Estimates, from a fitted model

# ML-estimated band gap E_g [eV]; ML-estimated bulk modulus B [gigapascals]; ML-estimated hardness [GPa]; ML-estimated melting point [K]
Fe2Se2O7 = 2.45 53 3.97 963
Nd3Ho4Cl3O9 = 5.03 98 4.89 2039
CrYS3 = 1.04 93 4.54 1661
PbTlSc2RbO6 = 2.79 102 4.89 1522
BeSe2Zn = 3.74 76 2.99 1629
Si0.57Sn0.43O2 [P42/mnm] = 5.42 244 18.5 1822
Cs2Mg3B16O28 = 7.03 75 11.0 1237
CuSnTeF = 1.10 49.2 1.75 894
Li0.95Zn0.05Ge1.92Ga0.08N3 = 3.77 139 13.3 1596
SnB3 = 1.54 129 15.0 1523
P0.85As0.15RuS = 1.15 165 12.2 1608
Li2Dy2Ti3O10 = 3.52 148 7.7 1816
Ga0.01Fe0.99O2 = 1.10 151 9.4 1451
Cu1.7Ag0.3WS4 = 2.08 23.8 2.63 995
CaFe2N2 = 0.72 108 6.9 1706
RhH0.92Ti0.08O2 [R3m] = 1.88 150 8.0 1335